Provenance: each value below was estimated by a machine-learned model emulating the named method, and none was calculated or measured. Some random noise has been added.

Based on surrogate HSE, the association energy (positive if bound) for neutral defects for a scandium–zirconium defect pair (Sc(i)–Zr(i)) in 2H-molybdenum disulfide is estimated at about 0.4 eV.
According to surrogate HSE, the binding energy (positive means attraction) for neutral pair from neutral constituents for a pair made of substitutional As on the Se site and substitutional Ti on the W site in 2H-tungsten diselenide equals -0.05 eV.
At the surrogate r²SCAN level, the bulk-to-interface segregation energy for an extra B atom between lattice sites at the erbium arsenide/silicon(001) interface (remark: an idealized interface) is -3.1 eV.
The surrogate r2SCAN+rVV10 number for the film-substrate work of separation (including relaxation, with the impurity remaining on the surface where it is more stable) of an overlayer of Cu<sub>3</sub>Au(111) on iridium oxide (110) with Mn at 1/3 monolayer coverage at the buried interface (remark: this method has passed no lab check, and failed one on pairs that react) is 2.3 J/m2.
The short answer is that the surrogate r²SCAN relaxed interfacial work of separation for the ruthenium aluminide (110)/tungsten monoboride (112) interface with 11.7 Cl atoms per square nanometre (remark: not checked against measurements) is about 1.0 J/m2.
According to surrogate r2SCAN+rVV10, the impurity-modified work of separation for an overlayer of rhenium(0001) on vanadium monoboride (111) with Cl at a coverage of 0.88 ML at the buried interface (remark: this method has passed no lab check, and failed one on pairs that react) equals about 2.5 J/m2.
Using surrogate r²SCAN, we find that the segregation energy (energy change on moving the dopant from inside the semiconductor to its most stable interface site) for a single W interstitial at the plane of contact between amorphous lanthanum oxide and silicon(001) (remark: an idealized interface; a learned potential made the glass) is 0.2 eV.
For the Al–Cl complex (Al_i–Cl_i) in germanium, the E_bind (positive = bound) for neutral pair from neutral constituents at the surrogate HSE level of theory is 0.1 eV.
With the surrogate HSE functional, the capture energy (drop in energy on adding one neutral interstitial to the neutral cluster) for Mn at an interstitial site added to the Ge4V cluster in Si-I works out to 3.2 eV.
The surrogate r²SCAN number for the best-site segregation energy of Sr<sub>5</sub>Ge<sub>3</sub> on SiGe(001) with a single S atom replacing Si at the interface (remark: an idealized interface) is -1.6 eV.
With exchange and correlation described by surrogate HSE, the binding energy Eb (neutral pair from neutral constituents, positive means attraction) for B on Al's site next to interstitial Na in theta-Al2O3 (C2/m) is about 2.6 eV.
As for an extra Ag atom between lattice sites located at the silicon(001)/vanadium digermanide boundary (remark: an idealized interface), the interfacial segregation energy with surrogate r²SCAN comes out at -2.23 eV.
In this work, the segregation energy (final minus initial energy as the dopant leaves the semiconductor interior for the best interface site) for the erbium bismuthide (relaxed from COD 1539423)/silicon(111) interface with the B_Si substitutional defect (remark: an idealized interface) at the surrogate r²SCAN level is -0.5 eV.
With the surrogate HSE functional, the interstitial binding energy (relative to the existing neutral cluster and a distant neutral interstitial, positive if bound) for the Zn2V cluster in diamond-cubic Ge (Fd-3m) with the Ru_i defect attached works out to about 2.6 eV.
